Surrogate-model predictions

Cu (111) bonded to ScPO₄ (100) was studied in estimated r2SCAN+rVV10 (remark: this method failed a lab check: a work of adhesion's change between two substrates), where its ideal work of separation equals 0.66 J/m^2. the TaON (100) (P2₁/c)/ZnPdF₆ (011̄2) (R3̄) interface was studied in estimated r2SCAN+rVV10, where its ideal work of separation equals 1.36 J/m^2.